A fitted model's guesses for known or invented materials (not calculations):

* AcOAt in P4/nmm, No. 129, O vacancy defect (Vac_O): ML-r²SCAN with HSE06 band edges (remark: further charges may be stable) (+/0) CTL above the VBM 2.97 eV
* Hf3Re intermetallic in Immm, No. 71, (111)-oriented surface: ML-r²SCAN E_surf 2.20 J/m^2
* CuZn(110) on SrO(110) (rock salt structure): ML-r²SCAN+rVV10 (remark: this method failed a lab check) work of separation (WoS) 1.38 J/m^2
* ordered Mg0.25Zn0.75S in P-43m, No. 215, Zn-on-S antisite (Zn_S): ML-DD-RSH-CAM (remark: further charges may be stable) (+/0) CTL above the VBM 2.85 eV
* MgZr2H6 in P-3m1: ML-r²SCAN predicted band gap 0.00 eV
* NaSc2AsS2 in R-3m, No. 166: ML-r²SCAN+rVV10, quasi-harmonic to first order mean linear thermal expansion coefficient at 300 K from r2SCAN 14.3 ppm/°C
* gallium selenide in P-6m2, No. 187, Cl on the Se site (Cl_Se): ML-r²SCAN+rVV10 with HSE06 band edges (remark: further charges may be stable) (0/-) CTL above the VBM 1.23 eV
* cubic Mg2Si(110)/orthorhombic YScO3(001) junction: ML-r²SCAN+rVV10 with HSE06 band edges ΔEv (Mg2Si relative to YScO3) 3.63 eV
* cubic NaCl(100) on top of monoclinic In2Ge2O7(111): ML-r²SCAN+rVV10 (remark: this method failed a lab check) work of interfacial separation 0.66 J/m^2
* Nd3SbS2 in Immm, (101) surface: an ML model of the study of adsorption in HSE06 (starting from r²SCAN's structures) H2O adsorption energy (HSE06) -0.83 eV
* a-Ag28Hf7Sb14Se51: ML-r²SCAN+rVV10 (remark: a learned potential made the glass) density ρ 6.81 g/cm3
* cesium bismuth telluride CsBiTe2 in R-3m, No. 166, (10-14)-oriented surface: ML-r²SCAN+rVV10 valence band maximum below the vacuum level 4.55 eV